Estimates for ideal, clean interfaces

cubic BaNbO3(100) deposited on tetragonal YSi2(001) was studied in ML-r2SCAN+rVV10, where its work of interfacial separation equals 2.04 J/m^2.